Estimates from a network trained on simulations for known or invented materials (not first-principles results)

Calculations on AlSeF (space group C2/m) with ML-HSE06 yield an estimated band gap of 3.7 eV.